# Properties predicted by machine learning for materials that may not exist (not first-principles results)

We ran ML-r²SCAN+rVV10 on RbBaPS4 (space group Pnma) (at 300 K) and found that its isotopically pure lattice thermal conductivity is 0.5 W/(m K). We ran ML-r²SCAN+rVV10 on a LaGa2(10-11) [P6/mmm]/Ta2B(001) [I4/mcm] junction, lattice match 3 (remark: this method failed a lab check) and found that its work of separation is 3.2 J/m². When CdSe5Zn4 (space group R3m) is calculated with ML-HSE, the predicted band gap is 1.9 eV. We ran ML-r²SCAN on a (10-12)-oriented surface of LaN3Ti2 (space group P-3m1) and found that its surface energy is 0.9 J/m².